# Estimates from a network trained on simulations for known or invented materials

Zr4PtGe6 (P-6m2)
functional: ML-r2SCAN
shear modulus μ: 52 GPa

ScB12/InGaAs2 (001) interface
functional: ML-r²SCAN with HSE06 band edges
remark: this method failed a lab check
Schottky barrier height for electrons: -0.21 eV

ordered HgTe0.75Se0.25 (Pmn21)
functional: ML-r2SCAN
estimated band-gap energy: 0.00 eV

Be(NO3)F (I212121), (110) surface
functional: ML-r²SCAN+rVV10
surface formation energy: 0.23 J m⁻²

PdRb2TeS (Imm2)
functional: ML-HSE06
estimated band-gap energy: 1.70 eV

amorphous silicon tantalum oxide (Si0.76Ta0.24O2.12)
functional: ML-r2SCAN
remark: a learned potential made the glass
formation energy: -2.93 eV/atom

YAgTe2 (P-421m), Cd on Ag's site, in the growth that favours it most
functional: ML-r²SCAN+rVV10 with HSE06 band edges
remark: further charges may be stable
energy of defect formation with the Fermi level at the gap centre: 0.56 eV

Co5Ba5O13Cl (C2/m)
functional: ML-r²SCAN+U
remark: without LO-TO splitting
ω_max(Γ): 743 cm^-1

MgBeSe2 (P3m1), (0001) surface, from the bulk band edges
functional: ML-HSE06
E_vac − E_VBM: 6.31 eV

(221) Rh5Mn2GeB2 surface (P4/mbm)
functional: an ML model of the study of adsorption in HSE06+D4 (starting from r²SCAN's structures)
E_ads(H) from HSE06+D4: -0.83 eV

(02-21) VNa3O3S surface (R3c), from the bulk band edges
functional: ML-HSE06
E_vac − E_VBM: 6.09 eV

Pb3AgLa5 (P63/mcm), neutral Ag vacancy (VAg), Ag-rich
functional: ML-r2SCAN
defect formation enthalpy ΔH_f: 0.45 eV

Ni2W2Ru5 (P-1)
functional: ML-r2SCAN
formation enthalpy: 0.01 eV/atom

cubic CoAl (110) contact on tetragonal Ba3In2O6 (001)
functional: ML-r²SCAN+rVV10 with HSE06 band edges
remark: this method failed a lab check
Schottky barrier height for electrons: -0.25 eV

Mg3WN4 (Pmn21), Mg migration by the vacancy mechanism, charge: 2, path: the easiest
functional: ML-HSE06 on a learned potential's paths
migration energy ΔE_m: 1.24 eV

Al2Ca5Si3O14 (C2/c)
functional: ML-r²SCAN and r²SCAN+rVV10
static dielectric constant ε_0: 14.3

ordered Ba0.5Ca0.5Zn (Amm2)
functional: ML-r2SCAN
bulk resistivity at room temperature: 56 uOhm cm

YZn3/Ga2AsSb (110) interface
functional: ML-r²SCAN with HSE06 band edges
remark: this method failed a lab check
Schottky barrier height for electrons: 0.00 eV

C12H24CaO2 (P63), (10-10) surface, from the bulk band edges
functional: ML-HSE06
E_vac − E_VBM: 5.60 eV

Bi2ScIrO8 (Cmmm)
functional: ML-r2SCAN
estimated band-gap energy: 0.00 eV

Ag (110) contact to ML MoSe2
functional: ML-r²SCAN+rVV10 with HSE06 band edges
remark: this method failed a lab check
Schottky barrier height for electrons: 0.44 eV

GaSb–In0.4375Al0.5625As0.75P0.25 heterointerface (substrate: In0.3125Al0.6875As(110))
functional: ML-HSE06+SOC
remark: this method failed a lab check
conduction band offset ΔE_c (positive if lower in GaSb): 0.14 eV

amorphous tungsten strontium oxide (Sr/(W+Sr) = 0.27)
functional: ML-r²SCAN+rVV10
remark: a learned potential made the glass
formation energy: -2.54 eV/atom

Ni2CO4 (P-1)
functional: ML-HSE06
high-frequency relative permittivity: 3.61